Crystal	Theory	Remark	Static dielectric constant
non-crystalline Ta0.6Al0.4O2.1	ML-r²SCAN	a learned potential made the glass	13